Predictions of a model fitted to DFT for known or invented materials:

When barium diamide (Ba(NH$_2$)$_2$) [I4$_1$/amd, no. 141] is calculated with ML-DFT (r2SCAN), the electronic contribution to the dielectric constant from r2SCAN is 3.01. When αII-oxovanadium(V) phosphate is calculated with ML-DFT (r2SCAN), the electronic dielectric constant is 4.27. We ran ML-r2SCAN and r2SCAN+rVV10 on Sr$_3$O$_2$(SO$_3$) [Cmc2$_1$, no. 36] and found that its electronic dielectric constant is 3.08. When CsSmS$_2$ [P6$_3$/mmc, no. 194] is calculated with ML-hybrid DFT (HSE06), the electronic dielectric constant is 4.54.